Learned estimates of DFT results for known or invented materials (not first-principles results).

With ML-DFT (r2SCAN), we obtain for Ca6Sn7Al16 (space group Fm-3m) (remark: without LO-TO splitting) a highest zone-center phonon of 327 cm-1.
Calculations on MgTaMnCuO6 (space group P-1) with ML-DFT (r2SCAN) (remark: without LO-TO splitting) yield a highest zone-center phonon of 790 cm-1.
With ML-DFT (r2SCAN), we obtain for Al27Ga2P29 (space group P42/nnm) (remark: without LO-TO splitting) a highest zone-center phonon of 487 cm-1.
Calculations on WMo2Se6 (space group Cmcm) with ML-DFT (r2SCAN) (remark: without LO-TO splitting) yield a highest zone-center phonon of 352 cm-1.
With ML-r2SCAN+U, we obtain for RbFeAs2O7 (space group P-1) (remark: without LO-TO splitting) a highest zone-center phonon of 958 cm-1.
Calculations on NiMnSi2O6 (space group C2/c) with ML-r2SCAN+U (remark: without LO-TO splitting) yield a highest zone-center phonon of 1042 cm-1.
With ML-r2SCAN+U, we obtain for Ba2MoF8 (space group C2/m) (remark: without LO-TO splitting) a highest zone-center phonon of 592 cm-1.
Calculations on KSbTe2 (space group P63/mmc) with ML-r2SCAN+rVV10 (remark: without LO-TO splitting) yield a highest zone-center phonon of 164 cm-1.
Calculations on YAgTeSe (space group P21) with ML-r2SCAN+rVV10 (remark: without LO-TO splitting) yield a highest zone-center phonon of 191 cm-1.
With ML-r2SCAN+U, we obtain for LaDyCu2B6O14 (space group I-4m2) (remark: without LO-TO splitting) a highest zone-center phonon of 1331 cm-1.
Calculations on SrHf2O5 (space group C2/m) with ML-DFT (r2SCAN) (remark: without LO-TO splitting) yield a highest zone-center phonon of 809 cm-1.
With ML-DFT (r2SCAN), we obtain for CaLa4Ti4O15 (space group P3c1) (remark: without LO-TO splitting) a highest zone-center phonon of 796 cm-1.
Calculations on GdTa9GeB3 (space group R-3) with ML-DFT (r2SCAN) (remark: without LO-TO splitting) yield a highest zone-center phonon of 552 cm-1.
With ML-DFT (r2SCAN), we obtain for Eu2(Ge2O4)(HPO3)2·4H2O (space group P-1) (remark: without LO-TO splitting) a highest zone-center phonon of 3422 cm-1.
With ML-r2SCAN+U, we obtain for Li5Ca2NiSn3O12 (space group P1) (remark: without LO-TO splitting) a highest zone-center phonon of 678 cm-1.
With ML-DFT (r2SCAN), we obtain for Ba2Al3Si3O12Br (space group P63/m) (remark: without LO-TO splitting) a highest zone-center phonon of 1121 cm-1.
Calculations on AlCu2Sb3Se7 (space group Ccc2) with ML-r2SCAN+rVV10 (remark: without LO-TO splitting) yield a highest zone-center phonon of 362 cm-1.
With ML-DFT (r2SCAN), we obtain for CaGaF5 (space group C2/c) (remark: without LO-TO splitting) a highest zone-center phonon of 613 cm-1.
Calculations on BaBiBS4 (space group P-1) with ML-r2SCAN+rVV10 (remark: without LO-TO splitting) yield a highest zone-center phonon of 864 cm-1.
With ML-DFT (r2SCAN), we obtain for Cs2SrBr4 (space group I4/mmm) (remark: without LO-TO splitting) a highest zone-center phonon of 175 cm-1.
Calculations on MgZnMnF6 (space group P-31c) with ML-r2SCAN+U (remark: without LO-TO splitting) yield a highest zone-center phonon of 506 cm-1.
With ML-r2SCAN+U, we obtain for Fe3CrSn2(PO4)6 (space group R3) (remark: without LO-TO splitting) a highest zone-center phonon of 1220 cm-1.
With ML-DFT (r2SCAN), we obtain for sodium pertechnetate (NaTcO4) (space group I41/a) (remark: without LO-TO splitting) a highest zone-center phonon of 963 cm-1.
With ML-r2SCAN+U, we obtain for KNb(PO4)2 (space group C2/c) (remark: without LO-TO splitting) a highest zone-center phonon of 1272 cm-1.
With ML-hybrid DFT (HSE06), we obtain for TaCuCTeO6 (space group R3) (remark: without LO-TO splitting) a highest zone-center phonon of 1547 cm-1.
With ML-r2SCANh, we obtain for ordered Cs0.5K0.5Li2NdAs2 (space group P-1) (remark: without LO-TO splitting) a highest zone-center phonon of 375 cm-1.
Calculations on BaCo6O11 (space group P63/mmc) with ML-r2SCAN+U (remark: without LO-TO splitting) yield a highest zone-center phonon of 735 cm-1.
Calculations on MnCuAsF2 (space group R3) with ML-DFT (r2SCAN) (remark: without LO-TO splitting) yield a highest zone-center phonon of 365 cm-1.
Calculations on BaGe2P2 (space group R-3m) with ML-DFT (r2SCAN) (remark: without LO-TO splitting) yield a highest zone-center phonon of 318 cm-1.
With ML-DFT (r2SCAN), we obtain for TaPd5P (space group P4/mmm) (remark: without LO-TO splitting) a highest zone-center phonon of 310 cm-1.
Calculations on SrCaThPo4 (space group P2/m) with ML-DFT (r2SCAN) (remark: without LO-TO splitting) yield a highest zone-center phonon of 170 cm-1.
With ML-DFT (r2SCAN), we obtain for Al(NH3)Br3 (space group R3m) (remark: without LO-TO splitting) a highest zone-center phonon of 3369 cm-1.